compound; space group; system; functional; remark; result
amorphous Fe78Ta7B5Si10; -; -; ML-DFT (r2SCAN); a learned potential made the glass; formation energy 0.03 eV/atom
Na2SrCeTe4(001) surface; P2/m; -; ML-DFT (r2SCAN); -; surface energy 0.30 J/m²
LuYS3; Cmcm; -; ML-DFT (r2SCAN); without LO-TO splitting; highest zone-center phonon 356 cm⁻¹
Ba3OsO7; P4/mbm; -; ML-DFT (r2SCAN); without LO-TO splitting; highest zone-center phonon 800 cm⁻¹
Hf6V2Co4Sn3S24; C2/m; -; ML-DFT (r2SCAN); -; estimated band gap 0.05 eV
CoSbF5; C2/c; absolute temperature 300 K; ML-r2SCAN+U; -; isotopically pure lattice thermal conductivity 1.31 W/(m K)
YCrMnSi2; I-4m2; -; ML-DFT (r2SCAN); -; plasma frequency 2.35 eV
LiRhZnGe; F-43m; -; ML-r2SCAN+rVV10; -; bulk modulus 134 GPa
Hg3SeS2; P3_2; -; ML-DFT (r2SCAN); -; mean lattice thermal conductivity with one isotope of each element at 300 K by the Boltzmann equation in r2SCAN 0.47 W/(m K)
Ca2RhPtSi2; Pmc2_1; -; ML-DFT (r2SCAN); -; plasma frequency 3.11 eV
Ni12Ru2Si7; P-6; -; ML-hybrid DFT (HSE06); -; estimated band gap 0.00 eV
PtTe/ML TiS3; -; -; ML-r2SCAN+rVV10; -; unrelaxed work of separation 0.34 J/m²
Ba2CdB6O12; R-3; neutral B vacancy defect, B-rich chemical potentials; ML-DFT (r2SCAN); -; formation energy 9.08 eV
AlP(110) with a VPd3 overlayer; -; -; ML-DFT (r2SCAN); -; interface energy 0.27 J/m²
Ti2NbSn(110) surface; Fm-3m; -; ML-DFT (r2SCAN); -; work function 4.29 eV
a-Ni72Fe12N16; -; -; ML-DFT (r2SCAN); "a learned potential made the glass; the modulus is about 15% above a fully relaxed glass's"; Young's modulus 123 GPa